crystal  space group  theory  elastic constant (C12) [GPa]
BiZnO(AsO4)  P-1  ML-r2SCAN  38
Ta2CrMo6  C2/m  ML-r2SCAN  160
La3Lu3Al4In2O18  C2  ML-r2SCAN  118
YIrMoAl  P4mm  ML-r2SCAN  109
Fe2CoGa8  C2/m  ML-r2SCAN  55
LiP10  P-1  ML-r2SCAN+rVV10  10
C16H14CoN4O2S2  P-1  ML-r2SCAN+rVV10  10
NbNi2As2  P-3m1  ML-r2SCAN  125